Output of a DFT surrogate for known or invented materials (not simulated directly):

[ML-DFT-HSE06] GdCoO3 [Pnma], (001) surface, from the bulk band edges: ionization potential = 6.8 eV
[ML-DFT-HSE06] ordered InAs₀.₅P₀.₅ [Pna2₁], (110) facet, from the bulk band edges: ionization potential = 5.4 eV
[ML-DFT-HSE06] B (boron) [P6₃/mmc], (0001) facet, from the bulk band edges: ionization potential = 6.0 eV
[ML-DFT-r2SCAN] EuFeH₆Na [F4̄3m], (331) facet, from the bulk band edges: ionization potential = 3.2 eV
[ML-DFT-r2SCAN] Be₃MoN₄ [Pmn2₁], (120) facet, from the bulk band edges: ionization potential = 6.2 eV
[ML-DFT-HSE06] B₃HO₆Sr [Pna2₁], (010) facet, from the bulk band edges: ionization potential = 7.9 eV
[ML-DFT-HSE06] BaBr₄Mn [I4₁/amd], (112) facet, from the bulk band edges: ionization potential = 7.6 eV
[ML-r²SCAN+U] Mn5SnO8 [P1], (10-2) surface, from the bulk band edges: ionization potential = 4.6 eV
[ML-DFT-r2SCAN] La₄O₄Te₃ [Amm2], (100) facet, from the bulk band edges: ionization potential = 4.3 eV
[ML-DFT-HSE06] Bi₂O₂S₃Zn₂ [C2/m], (101̄) facet, from the bulk band edges: ionization potential = 5.6 eV
[ML-DFT-r2SCAN] In₂O₆Sr₃ [I4/mmm], (001) facet, from the bulk band edges: ionization potential = 4.6 eV
[ML-DFT-r2SCAN] Be₄Si₁₉Sr₄ [I4̄3m], (100) facet, from the bulk band edges: ionization potential = 4.1 eV
[ML-r²SCAN+rVV10] C₁₂H₆Br₂Cu₂FeN₈ [C2/c], (100) facet, from the bulk band edges: ionization potential = 4.8 eV
[ML-DFT-r2SCAN] CaWO4 [Pbcm], (001) surface, from the bulk band edges: ionization potential = 7.8 eV
[ML-DFT-HSE06] F₆Li₂V [P3̄1m], (112̄0) facet, from the bulk band edges: ionization potential = 9.3 eV
[ML-DFT-r2SCAN] O₅SiSnSr [C2/c], (110) facet, from the bulk band edges: ionization potential = 7.5 eV